Estimates, from a fitted model

Columns: ML-estimated longitudinal sound velocity [km·s⁻¹]; ML-estimated Hill shear modulus [gigapascals]; ML-estimated thermal conductivity k [W/mK]
BeSb = 5.1 53 14.8
Cu2.9Ag0.1SbSe4 = 3.92 22 2.21
LuNi0.9Co0.1As = 4.48 60 2.47
HgNbNi2Sb2 = 4.42 50 3.15
Zr1.12Ir0.784Pt0.196Sb0.9 = 4.68 70 5.6
PdTe2Se6 = 2.82 14 1.43
La2Mn25P12 = 5.7 76 3.15